Surrogate-model predictions for materials that may not exist (not calculations)

formula & space group & theory & highest polar LO phonon frequency [1/cm] \\
\hline
Bi2OBr4 & C2/c & ML-DFT-r2SCAN & 504 \\
SrAu2SiS4 & I222 & ML-r2SCAN+rVV10 and r2SCAN & 519 \\
Zr3SnO8 & I-42m & ML-DFT-r2SCAN & 748 \\
NdSrF5 & P1 & ML-DFT-r2SCAN & 467 \\
ThSeO4 & R-3 & ML-DFT-r2SCAN & 816 \\
Cu4(SO4)Ge & P213 & ML-DFT-r2SCAN & 815 \\
AgCd2BiS4 & P1 & ML-r2SCAN+rVV10 and r2SCAN & 320 \\
MgZn2(AsO4)2 & P21/c & ML-DFT-r2SCAN & 941 \\
Na4Zr2CdI6Br4 & P-4 & ML-r2SCAN+rVV10 and r2SCAN & 229 \\
CaV3O8 & P21/m & ML-PBEsol+U & 1041 \\
Sb2OF8 & C2/m & ML-r2SCAN+rVV10 and r2SCAN & 859 \\
Cd2Sn2Sb3P & C2 & ML-r2SCAN+rVV10 and r2SCAN & 318 \\
YAl(BO3)2 & R-3 & ML-DFT-r2SCAN & 1428 \\
CdSiSe2S & C2221 & ML-r2SCAN and r2SCAN+rVV10 & 545 \\
GeS2Cl12 & R3 & ML-DFT-r2SCAN & 491 \\
SnP2S7 & Fddd & ML-r2SCAN and r2SCAN+rVV10 & 626 \\
Sc2CoMnO6 & P21/c & ML-r2SCAN+U and HSE06 & 731 \\
RaTmCuS3 & Cmcm & ML-PBEsol+U & 311 \\
SbBiO3 & P21/c & ML-r2SCAN+rVV10 and r2SCAN & 672 \\
Ba2NdSbO6 & P21/c & ML-DFT-r2SCAN & 686 \\
La3SmO6 & P-62m & ML-r2SCAN+U and HSE06 & 570 \\
LaBO3 & Pnma & ML-DFT-r2SCAN & 1401 \\
Rb3Sb2Br9 & P-3m1 & ML-r2SCAN+rVV10 and r2SCAN & 214 \\
AgGeF4 & P21/c & ML-r2SCAN and HSE06 & 664 \\
NbO(AsO4) & Pna21 & ML-DFT-r2SCAN & 1044 \\
SF4 & P212121 & ML-r2SCAN and r2SCAN+rVV10 & 963 \\
Y3AgSnSe7 & P63 & ML-r2SCAN+rVV10 and r2SCAN & 268 \\
Tl3In5SnSe11 & Imma & ML-r2SCAN and r2SCAN+rVV10 & 231 \\
Zn3CdO4 & Pmn21 & ML-DFT-r2SCAN & 556 \\
Cs2BeI4 & P4/mmm & ML-r2SCAN and r2SCAN+rVV10 & 438 \\
La2O3 & Ia-3 & ML-DFT-r2SCAN & 526 \\
BaMnIrO6 & P-31c & ML-r2SCAN+U and HSE06 & 697 \\